All results below come from a machine-learned surrogate that estimates what the named method would give; none is a calculation or measurement. Some random noise has been added.

The interstitial trapping energy obtained with surrogate HSE06 for the Sn2V cluster in germanium with Ti at an interstitial site attached (remark: all defects neutral) is 2.0 eV.
System: germanium with C substituting for Ge sitting right next to one Co atom in place of a host Ge atom; functional: surrogate HSE06; pair binding energy (energy of the isolated neutral defects minus that of the neutral pair): 0.3 eV.
The complex binding energy (sum of the two neutral formation energies minus that of the neutral pair) for a complex of an extra Nb atom between lattice sites and a single Si atom replacing Ge at nearest-neighbour separation in Ge, according to surrogate HSE06, is 0.4 eV.
Note that the surrogate HSE06 vacancy-dopant cluster binding energy (amount by which the neutral cluster lies below all its isolated neutral parts) for the C3V cluster in Ge is 0.3 eV.
Based on surrogate HSE06, the interstitial trapping energy for vanadium at an interstitial site held at a complex of one vacancy and three Si on adjoining lattice sites in germanium (remark: all defects neutral) is estimated at 3.96 eV.
Next is Mn substituting for Si paired with Al at an interstitial site at nearest-neighbour distance in SiGe, where surrogate HSE06 puts the binding energy (drop in energy from two distant neutral defects to one neutral pair) at about 2.32 eV.
Q: What is the surrogate HSE06 defect-defect binding energy for Co substituting for Si in the first coordination shell of Cr at a site normally held by Ge in SiGe, ordered as zinc blende (the real alloy is random) (remark: all defects neutral)? A: 1.60 eV.
We report the surrogate HSE06 pairwise binding energy for a pair of adjacent defects in germanium comprising interstitial Co and an extra Na atom between lattice sites (remark: all defects neutral) as 1.06 eV.
The attachment energy (one extra neutral interstitial joining a neutral cluster, positive if bound) obtained with surrogate HSE06 for the defect in germanium made by adding the Ni interstitial to the vacancy-dopant cluster B3V is about 2.5 eV.
As for the Ru_i defect as a nearest neighbour of the Zr-on-Ge substitution in SiGe, ordered as zinc blende (the real alloy is random), the binding energy (neutral pair relative to its separate neutral parts, positive if bound) with surrogate HSE06 comes out at 2.16 eV.
The value we adopt for the surrogate HSE06 binding energy (energy released when two neutral defects form a neutral pair) of a defect pair in SiGe (F-43m) with Zr substituting for Si next to Mn on the Si sublattice is 0.4 eV.
According to surrogate HSE06, the pairing energy (isolated neutral defects minus neutral pair, positive if bound) for the nearest-neighbour configuration of Pt substituting for Ge and a single Be atom replacing Ge in SiGe equals 0.2 eV.
The surrogate HSE06 number for the association energy (energy released on pairing, with all species neutral) of the nearest-neighbour pair of interstitial S and the Ag-on-Si substitution in silicon is 1.6 eV.
The surrogate HSE06 functional places the interstitial-to-cluster binding energy for N at an interstitial site trapped by a vacancy decorated with three Zn on adjacent substitutional sites in Ge (remark: all defects neutral) at 4.0 eV.
Density functional theory with surrogate HSE06 puts the incremental interstitial binding energy for the Zn interstitial trapped by a dopant-vacancy complex of composition N2V in silicon (remark: all defects neutral) at about 3.4 eV.
For a dopant-vacancy complex of composition ZnAs3V in Ge (Fd-3m) (remark: all defects neutral), the total cluster binding energy at the surrogate HSE06 level of theory is 6.09 eV.
In the case of interstitial Ru attached to a single Bi4V defect in germanium, the sequential binding energy (energy with which the preformed neutral cluster holds one further neutral interstitial) from surrogate HSE06 is 0.81 eV.
At the surrogate HSE06 level, the binding energy for F on the Ge sublattice as a nearest neighbour of one Ru atom in an interstitial position in Ge (remark: all defects neutral) is 2.51 eV.
